Estimated by a model fitted to DFT

[ML-estimated r2SCAN+rVV10] In(110) [I4/mmm] deposited on TiIr3(110) [Pm-3m]: interfacial work of separation = 3.66 J m⁻²
[ML-estimated r2SCAN+rVV10] TiH2(101) [I4/mmm] deposited on CuGaSe2(101) [I-42d] (remark: this method failed a lab check: work of separation): interfacial work of separation = 1 J m⁻²
[ML-estimated r2SCAN+rVV10] GdScO3(100) [Pnma] deposited on LaFeO3(100) [Pnma]: interfacial work of separation = 3.08 J m⁻²
[ML-estimated r2SCAN+rVV10] TaB2(10-11) [P6/mmm] deposited on NaI(100) [Fm-3m] (remark: this method failed a lab check: work of separation): interfacial work of separation = 0.4 J m⁻²
[ML-estimated r2SCAN+rVV10] Sr2Nb5O9(001) [P4/mmm] deposited on ThCl4(101) [I41/amd] (remark: this method failed a lab check: work of separation): interfacial work of separation = 0.94 J m⁻²
[ML-estimated r2SCAN+rVV10] Pm-3m LaPd3(100) on I4/m Hf5Te4(110): interfacial work of separation = 2.17 J m⁻²
[ML-estimated r2SCAN+rVV10] P63/mmc Ta4AlC3(0001) on R-3m KPrTe2(10-14) (remark: this method failed a lab check: work of separation): interfacial work of separation = 1.34 J m⁻²
[ML-estimated r2SCAN+rVV10] W2C(010) [Pbcn] deposited on AlAsO4(01-12) [P3121] (remark: this method failed a lab check: work of separation): interfacial work of separation = 2.83 J m⁻²
[ML-estimated r2SCAN+rVV10] CuAlS2(110) [I-42d] deposited on CaCN2(01-12) [R-3m]: interfacial work of separation = 1.16 J m⁻²
[ML-estimated r2SCAN+rVV10] HfSe3(001) [P21/m] deposited on BiO2(100) [C2/c]: interfacial work of separation = 0.23 J m⁻²
[ML-estimated r2SCAN+rVV10] TiO(201) [C2/m] deposited on TiTc(110) [Pm-3m]: interfacial work of separation = 3.25 J m⁻²
[ML-estimated r2SCAN+rVV10] Im-3m Ta(110) on Fm-3m Co(111): interfacial work of separation = 4.92 J m⁻²